Estimated by a model fitted to DFT

When Ccce AuSn4(010) on P6/mmm HfB2(10-11) is calculated with ML-r2SCAN+rVV10, the work of separation W_sep is 1.94 J m⁻².